Compound  Method  Remark  Elastic modulus [GPa]
a-Al2O3-P2O5-Nb2O5-Lu2O3 (18 mol% P2O5, 16 mol% Nb2O5 and 7 mol% Lu2O3, balance Al2O3)  ML-r2SCAN+rVV10  a learned potential made the glass  106
Mg10Mo58Si32 amorphous alloy  ML-DFT-r2SCAN  a learned potential made the glass; the modulus is about 15% above a fully relaxed glass's  177